Surrogate-model predictions

* Ce(111) on N-ended TaN(0001) (tungsten carbide structure): estimated r²SCAN+rVV10 (remark: this method has passed no lab check, and failed one on pairs that react) interfacial cleavage energy 5.6 J/m2